Estimates from a network trained on simulations for real and hypothetical materials (not simulated directly):

| crystal | space group | case | functional | remark | result |
|---|---|---|---|---|---|
| 1L-PdS2 on a Rh(110) electrode | - | - | ML-r2SCAN+rVV10 | - | unrelaxed work of separation W_sep 2.54 J/m2 |
| amorphous Al0.64Ti0.22La0.14O1.61 | - | - | ML-r2SCAN+rVV10 | a learned potential made the glass | formation energy -3.35 eV/atom |
| amorphous Ga26Sb9Se65 | - | - | an ML model of a learned potential | - | mass density 4.75 g cm⁻³ |
| Cs2RbTiCl6 | C2/m | - | ML-r2SCAN+U+rVV10 | - | effective mass of holes 17.1 m0 |
| Tl2CdSnTe4 | No. 121 | - | ML-HSE06 with spin-orbit coupling where it matters, over all directions | - | effective mass of electrons 0.30 m0 |
| DyTm3O6 | No. 11 | - | ML-DFT (r2SCAN) | - | formation energy from the elements -3.92 eV/atom |
| Pd host with Ir solute at T = 600 K | - | - | ML-DFT (r2SCAN) | - | free energy change per solute atom on segregation from the bulk to grain boundaries -0.14 eV |
| Sc2NiPd21 | No. 2 | - | ML-DFT (r2SCAN) | - | B0 172 GPa |
| Cu2SiS3 | No. 9 | point defect As_Si | ML-hybrid DFT (HSE06) | further charges may be stable | E(+1/0) - E_VBM 0.64 eV |
| C10H10Br2HgN6O2 | No. 2 | - | ML-r2SCAN+rVV10 | - | effective mass of holes 4.3 m0 |
| amorphous Ag33Ge8Se48Te11 | - | - | ML-r2SCAN+rVV10 | a learned potential made the glass | Young's modulus 30.8 GPa |
| CuP4 | No. 9 | Cu–P antisite pair, charge: 0 | ML-DFT (r2SCAN) | - | formation energy of a close antisite pair 2.20 eV |
| Ba6HfAl2 | No. 71 | - | ML-DFT (r2SCAN) | - | formation energy from the elements 0.00 eV/atom |
| AlIn7Ni4Pt28 | No. 160 | - | ML-r2SCAN, from the Fermi surface | - | directionally averaged Drude plasma energy 3.04 eV |
| ScRhIn | No. 57 | (0 1 2) slab | ML-DFT (r2SCAN) | - | electron work function 3.88 eV |
| 1L-Sb2Te3 on a TiN(100) electrode | - | - | ML-r2SCAN+rVV10 with HSE06 band edges | this method failed a lab check | Schottky barrier Φn -0.45 eV |
| Fmmm Cs2P3(001) on Im-3 IrP3(110), fit 2 | - | - | ML-r2SCAN+rVV10 with HSE06 band edges | - | valence band offset Ev(film) − Ev(substrate) -0.50 eV |
| GdNbO4 | C2/c | Nb on Gd's site | ML-r2SCAN with HSE06 band edges | further charges may be stable | E(+1/0) - E_VBM 4.07 eV |
| Ir in Ru at 650 K | - | - | ML-DFT (r2SCAN) | - | free energy change per solute atom on segregation from the bulk to grain boundaries -0.16 eV |
| ZrGa contact on diamond(111) | - | - | ML-DFT (r2SCAN) | - | areal energy density of the interface 3.00 J/m2 |
| Sr3Ir4Ge4 | No. 217 | - | ML-DFT (r2SCAN) | - | B0 120 GPa |
| CdP2 | No. 96 | point defect Au_Cd | an ML model of the study of a defect (r2SCAN, against HSE06's band edges) | further charges may be stable | formation energy of the defect with the Fermi level at mid-gap, under growth conditions that favour it 0.61 eV |
| Cs2PtCl6(100) (Fm-3m)/SiO2(001) (P41212) | - | - | ML-r2SCAN+rVV10 | this method failed a lab check | ideal work of separation 0.59 J/m2 |
| amorphous Nb0.61Ta0.39O2.5 | - | - | ML-r2SCAN with HSE06's shift | a learned potential made the glass; this method failed a lab check | predicted optical band gap Eg from the Tauc plot 4.24 eV |